Estimated by a model fitted to DFT

orthorhombic Nb$_{2}$C(100)/γ′-Cu$_{3}$Al(100) junction
functional: ML-r2SCAN+rVV10
work of separation: 3.12 J/m²

orthorhombic Cu$_{2}$GeTe$_{3}$(101)/ε-GaSe(0001) junction
functional: ML-r2SCAN+rVV10
remark: this method failed a lab check: work of separation
work of separation: 0.28 J/m²